Machine-learning estimates for materials that may not exist (not calculations)

formula	symmetry	theory	mean sound speed [km/s]
InScSeO	#160	ML-r²SCAN	2.28